# Estimates from a network trained on simulations for possibly hypothetical materials (not calculations)

compound; space group; case; theory; remark; result
PbZn(BO3)2; R-3; -; ML-r²SCAN+U; -; estimated band gap 1.99 eV
L-Mg2NF; -; Al dopant on a Mg site (AlMg), in the growth that favours it most; ML-r²SCAN with HSE06 band edges; further charges may be stable; formation energy with Fermi level in mid gap 0.49 eV
KTa7Mo2C9; P4/mmm; -; ML-r2SCAN; -; mean linear thermal expansion at 300 K 6.4 ppm/K
Rb2SnCl3F; Cc; -; ML-r2SCAN; -; estimated band gap 3.40 eV
AgGaAl4Se8; P21; -; ML-r2SCAN; -; electronic permittivity 5.77
BaZrWO6; P-31c; -; ML-r2SCAN; -; electron effective mass 2.8 electron masses
a-ZrO2 with a crystalline VWC2 metal gate; -; -; ML-r2SCAN; a learned potential made the glass; unrelaxed work of separation 1.43 J/m²
(Gd,Cs)Ox-inserted amorphous SiO2/HfO2 (inserted cations: 75% Gd, 25% Cs); -; -; ML-r2SCAN; "a learned potential made the glass; this method failed a lab check; the HfO2 is largely crystalline"; threshold shift -0.795 V
Be5Au/Si(111) contact, with segregated Li; -; -; ML-r2SCAN; -; interface energy 0.58 J/m²
Sr3CuZn3; C2/m; -; ML-r2SCAN; -; bulk modulus 30.6 GPa
BaSrPd2Mg2; P-3m1; (10-12) surface plane; ML-r2SCAN; -; work function 2.79 eV
Pd13Be11Ga2; Cmmm; (110) surface plane; ML-r2SCAN; -; work function 4.73 eV
Ni2P/diamond(110) contact; -; -; ML-r2SCAN; -; interface energy 3.85 J/m²
Cu10SnRhAu14; P2_1/c; -; ML-r2SCAN; -; formation energy -0.02 eV per atom
Pt2InP; P-4m2; (112) surface plane; ML-r²SCAN+rVV10; -; work function 4.81 eV
Cs3SeI; C2/m; (31-1) surface plane; ML-r2SCAN; -; ionization energy 3.33 eV
bismuth-arsenic-sulfur glass (13 at.% Bi, 42 at.% As and 45 at.% S); -; -; ML-r²SCAN+D3; a learned potential made the glass; formation energy -0.08 eV/atom
H10C13SBrNO; I-4m2; -; ML-r²SCAN+rVV10; -; electron effective mass 4.9 electron masses
YH2/InGaAs2(001) contact; -; -; ML-r2SCAN; -; interface energy -0.56 J/m²
Pt2RhSi; Cmcm; -; ML-r2SCAN; -; formation energy -0.55 eV per atom
amorphous C52Al38N10 at 2.769 g/cm³; -; -; ML-r²SCAN+rVV10; a learned potential made the glass; Young's modulus 272 GPa
InGaP2Se8; P-1; O dopant on a Se site (OSe); ML-DD-RSH-CAM; further charges may be stable; transition level above valence band (0/-1) 2.27 eV
In2AlAsP2; P21; at 300 K; ML-r²SCAN+rVV10; -; isotopically pure lattice thermal conductivity 22.9 W/(m K)
Sr3TaAs3O; Pnma; -; ML-r2SCAN; -; shear modulus 23.3 GPa